Cs4CdGa12Sb6P4 (space group R-3, rhombohedral) by ML-r2SCAN+rVV10 → F_vib(100 K) 20 meV/atom
Ti2GaB2 (titanium gallium boride) (space group Cmmm, orthorhombic) by ML-DFT (r2SCAN) → F_vib(100 K) 72 meV/atom
MgNi2SO6 (space group P21/c) by ML-r2SCAN+U → F_vib(100 K) 82 meV/atom
TaAm6O12 (tantalum americium oxide) (space group R-3, rhombohedral) by ML-DFT (r2SCAN) → F_vib(100 K) 48 meV/atom
Se3H6NaO7P (space group P-1) by ML-r2SCAN+rVV10 → F_vib(100 K) 142 meV/atom
intermetallic FePt5 (space group Cmmm, orthorhombic) by ML-DFT (r2SCAN) → F_vib(100 K) 19 meV/atom
HfTlPt (space group P6/mmm) by ML-DFT (r2SCAN) → F_vib(100 K) 8 meV/atom
AgCoF6 (silver cobalt fluoride) (space group P-1, triclinic) by ML-r2SCAN+U → F_vib(100 K) 50 meV/atom
Sr2CaSi3O9 (space group Pnma, orthorhombic) by ML-DFT (r2SCAN) → F_vib(100 K) 81 meV/atom
FrCr(WO4)2 (space group P-3) by ML-r2SCAN+U → F_vib(100 K) 65 meV/atom
AgBiTe2O8 (space group Cmmm, orthorhombic) by ML-DFT (r2SCAN) → F_vib(100 K) 56 meV/atom
Na2PdF4 (space group I4/mmm) by ML-DFT (r2SCAN) → F_vib(100 K) 42 meV/atom
ZnGa2GeN4 (space group I-42m, tetragonal) by ML-DFT (r2SCAN) → F_vib(100 K) 77 meV/atom
MnScCrO4 (manganese scandium chromium oxide) (space group C2, monoclinic) by ML-r2SCAN+U → F_vib(100 K) 68 meV/atom
Sc2YMoO6 (space group P21/c) by ML-r2SCAN+U → F_vib(100 K) 63 meV/atom
NpW6O12 (neptunium tungsten oxide) (space group R-3, rhombohedral) by ML-DFT (r2SCAN) → F_vib(100 K) 65 meV/atom